At the ML-r²SCAN level, Mg2Y3Zn (P-3m1) shows a modulus of rigidity (G) of 29.9 GPa.

At the ML-r²SCAN level, Hf3TiSn3P4Pd9 (P2/m) shows an estimated E_g of 0.00 eV.